# Properties predicted by machine learning for possibly hypothetical materials (not simulated directly)

| Crystal | Symmetry | System | Theory | Remark | Result |
|---|---|---|---|---|---|
| amorphous Mn85B15 | - | - | ML-r²SCAN | a learned potential made the glass | ρ 6.1 g/cc |
| NiPdPtCu | P4mm | - | ML-r²SCAN | - | free-carrier plasma frequency 6.1 eV |
| NdTi3Mn21Sb2C3N2 | P3m1, No. 156 | - | ML-r²SCAN | - | free-carrier plasma frequency 1.2 eV |
| fcc Rh(100) contact on trigonal AgScSe2(10-10) | - | - | ML-r2SCAN+rVV10 with HSE06 band edges | this method failed a lab check | Schottky barrier to the conduction band 0.8 eV |
| 48.1Ga2O3·45.9GeO2·5.9HfO2 glass | - | - | ML-r2SCAN+rVV10 | a learned potential made the glass | ρ 5.1 g/cc |
| Ag4Si50Te46 glass | - | - | ML-r²SCAN | a learned potential made the glass | dielectric constant κ (static) 15 |
| Ba2Ca2BiSb3 | Fdd2, No. 43 | - | ML-r2SCAN+rVV10 | - | B_0 33 GPa |
| Lu4In2Mo2WO18 | Cmmm | - | ML-HSE06 | - | estimated electronic band gap 2.8 eV |
| BiSnSbO6 | P-31c, No. 163 | substitutional Al impurity at the Sn site (Al_Sn), in the growth that favours it most | ML-r2SCAN with HSE06 band edges | further charges may be stable | defect formation enthalpy with the Fermi energy at midgap -0.1 eV |
| Ni2AlO4(111) slab | Fd-3m, No. 227 | - | ML-r²SCAN | - | surface energy 1.9 J m-2 |
| MgZn3S4 | R3c, No. 161 | - | ML-HSE06 | - | estimated electronic band gap 3.5 eV |
| Sr2FeO3Br | C2/c, No. 15 | - | ML-HSE06, on the structure from r2SCAN+U | - | high-frequency dielectric constant ε_∞ 3.7 |
| WS2 monolayer on a VN(100) electrode | - | - | ML-r2SCAN+rVV10 | - | unrelaxed work of separation W_sep 0.6 J m-2 |
| amorphous Si75P25 oxynitride with 72% N | - | - | ML-r2SCAN+rVV10 | a learned potential made the glass | formation energy relative to the pure elements -1.4 eV per atom |
| SrInGaSnN4(100) slab | I-4, No. 82 | - | ML-r²SCAN | - | ionisation energy 4.5 eV |
| In3GaAs4 | P-43m | O on As's site | ML-r2SCAN with HSE06 band edges | further charges may be stable | charge-state transition level (0/-1) referenced to the VBM 0.7 eV |
| Sc9SiGe2Se3(102) slab | P42/mmc, No. 131 | - | ML-r²SCAN | - | work function φ 3.3 eV |
| melilite-type Ca2ZnGe2O7 | - | Ge_Zn + Zn_Ge antisite pair, charge: 0 | ML-r²SCAN | - | antisite pair formation energy (nearby sites) 1.3 eV |
| Mn2IrGa | I-4m2 | - | ML-r²SCAN | - | free-carrier plasma frequency 3.1 eV |
| 95.3HfO2·4.7Nb2O5 glass | - | - | ML-r²SCAN | a learned potential made the glass | dielectric constant κ (static) 20 |
| film of cubic RbAu(110) on scheelite CaWO4(112) | - | - | ML-r2SCAN+rVV10 with HSE06 band edges | - | band offset VBM(RbAu) − VBM(CaWO4) 4.2 eV |
| Si(001) with a HfGe2 overlayer, with segregated B | - | - | ML-r2SCAN with HSE06 band edges | this method failed a lab check | Schottky barrier to the conduction band 0.4 eV |
| PtTe2 monolayer on a Pd(111) electrode | - | - | ML-r2SCAN+rVV10 with HSE06 band edges | this method failed a lab check | Schottky barrier to the conduction band 1.0 eV |
| C5H12CuIN2Te | P-1, No. 2 | - | ML-HSE06 | - | high-frequency dielectric constant ε_∞ 3.3 |